Estimates for ideal, clean interfaces

With ML-r²SCAN+rVV10, we obtain for Nb₃S₄(101̄0)/Co₂MnGe(110) a work of separation of 1.94 J/m².